Surrogate-model predictions

Within ML-estimated r²SCAN+rVV10, a Ta2GaC(0001)/NaF(100) stack (remark: this method failed a lab check: work of separation) is found to have a work of separation per unit area of 0.44 J m⁻².